Estimates for ideal, clean interfaces

With ML-estimated r2SCAN+rVV10, we obtain for Y2C3(110) (I-43d) on top of Ni3Sn4(001) (C2/m) a work of interfacial separation of 1.95 J/m^2. With ML-estimated r2SCAN+rVV10, we obtain for Nb3B4(101) (Immm) on top of PdCoO2(01-15) (R-3m) a work of interfacial separation of 4.42 J/m^2. With ML-estimated r2SCAN+rVV10, we obtain for Ni(100) (Fm-3m) on top of Ca2ZnN2(001) (I4/mmm) (remark: this method failed a lab check: work of separation) a work of interfacial separation of 1.12 J/m^2. With ML-estimated r2SCAN+rVV10, we obtain for ThNi2(10-10) (P6/mmm) on top of Be(10-11) (P63/mmc) a work of interfacial separation of 4.31 J/m^2. With ML-estimated r2SCAN+rVV10, we obtain for Ba3SnO(111) (Pm-3m) on top of PtIn2(111) (Fm-3m) a work of interfacial separation of 1.59 J/m^2. With ML-estimated r2SCAN+rVV10, we obtain for Pm-3m Sc3InN(100) on Cmcm TaB(111) a work of interfacial separation of 3.35 J/m^2. With ML-estimated r2SCAN+rVV10, we obtain for Ti2O(0001) (P-3m1) on top of Pd3Sn(111) (Pm-3m) a work of interfacial separation of 4.69 J/m^2. With ML-estimated r2SCAN+rVV10, we obtain for Tl2PtCl6(110) (Fm-3m) on top of BaTiO3(010) (Amm2) a work of interfacial separation of 0.4 J/m^2. Calculations on NbAu2(11-20) (P6/mmm) on top of SrCl2(110) (Fm-3m) with ML-estimated r2SCAN+rVV10 (remark: this method failed a lab check: work of separation) yield a work of interfacial separation of 0.9 J/m^2. Calculations on P63/mmc AuSn(10-10) on Pm-3m HoRh(111) with ML-estimated r2SCAN+rVV10 yield a work of interfacial separation of 2.79 J/m^2. With ML-estimated r2SCAN+rVV10, we obtain for NiMnSb(110) (F-43m) on top of Ni3Si(110) (Pm-3m) a work of interfacial separation of 3.71 J/m^2. Calculations on Cr3C2(001) (Pnma) on top of CaS(100) (Fm-3m) with ML-estimated r2SCAN+rVV10 (remark: this method failed a lab check: work of separation) yield a work of interfacial separation of 1.48 J/m^2. Calculations on Mg(0001) on MgAl2O4(001) (spinel structure) with ML-estimated r2SCAN+rVV10 (remark: this method failed a lab check: a work of adhesion's change between two substrates) yield a work of separation (WoS) of 0.35 J/m^2. With ML-estimated r2SCAN+rVV10, we obtain for TiCoSb(110) (F-43m) on top of CuCrO2(1-102) (R-3m) a work of interfacial separation of 1.51 J/m^2. Calculations on Sr(001) on Ti-ended Ti5Si3(10−11) (Mn5Si3 structure) with ML-estimated r2SCAN+rVV10 (remark: this method has passed no lab check, and failed one on pairs that react) yield a work of separation (WoS) of 1.68 J/m^2. Calculations on KO(010) (Cmce) on top of Sm2O2S(0001) (P-3m1) with ML-estimated r2SCAN+rVV10 yield a work of interfacial separation of 0.5 J/m^2. Calculations on CsAuCl3(112) (I4/mmm) on top of CsCuO(100) (Cmcm) with ML-estimated r2SCAN+rVV10 yield a work of interfacial separation of 0.43 J/m^2. Calculations on Sr2Ru3O10(10-1) (C2/m) on top of YSi2(001) (I41/amd) with ML-estimated r2SCAN+rVV10 yield a work of interfacial separation of 4.21 J/m^2. With ML-estimated r2SCAN+rVV10, we obtain for Nb2Se3(10-1) (P21/m) on top of Co2FeAl(111) (Fm-3m) a work of interfacial separation of 1.76 J/m^2. With ML-estimated r2SCAN+rVV10, we obtain for HfW2(110) (Fd-3m) on top of Y5Ge3(10-10) (P63/mcm) a work of interfacial separation of 3.59 J/m^2. With ML-estimated r2SCAN+rVV10, we obtain for Rh(111) on NiSi(111) (remark: this method has passed no lab check, and failed one on pairs that react) a work of separation (WoS) of 4.7 J/m^2. With ML-estimated r2SCAN+rVV10, we obtain for NiAl(110) (Pm-3m) on top of Pt2Si(100) (I4/mmm) a work of interfacial separation of 3.65 J/m^2. With ML-estimated r2SCAN+rVV10, we obtain for IrSi(011) (Pnma) on top of CrB(010) (Cmcm) a work of interfacial separation of 3.91 J/m^2. With ML-estimated r2SCAN+rVV10, we obtain for Fe4N(111) (Pm-3m) on top of Pd13Te3(111) (Fd-3m) a work of interfacial separation of 3.5 J/m^2. With ML-estimated r2SCAN+rVV10, we obtain for Co2Si(100) (Pnma) on top of Nb5B6(010) (Cmmm) a work of interfacial separation of 5.95 J/m^2. Calculations on YPt3(100) (Pm-3m) on top of ZrSi2(001) (Cmcm) with ML-estimated r2SCAN+rVV10 yield a work of interfacial separation of 4.32 J/m^2. With ML-estimated r2SCAN+rVV10, we obtain for TeO2(100) (P41212) on top of Y2SiO5(11-1) (C2/c) a work of interfacial separation of 1.07 J/m^2. Calculations on LaRu2(100) (Fd-3m) on top of Nb(100) (Im-3m) with ML-estimated r2SCAN+rVV10 yield a work of interfacial separation of 4.51 J/m^2. Calculations on VNi3(001) (I4/mmm) on top of Ge(100) (Fd-3m) with ML-estimated r2SCAN+rVV10 (remark: this method failed a lab check: work of separation) yield a work of interfacial separation of 2.94 J/m^2. Calculations on P63/mmc PdTe(0001) on P-6m2 NbN(10-11) with ML-estimated r2SCAN+rVV10 yield a work of interfacial separation of 2.92 J/m^2. With ML-estimated r2SCAN+rVV10, we obtain for P63/mmc BN(0001) on P21/c As2Se3(010) a work of interfacial separation of 0.25 J/m^2. Calculations on F-43m AgI(110) on Immm LiC(101) with ML-estimated r2SCAN+rVV10 yield a work of interfacial separation of 0.35 J/m^2.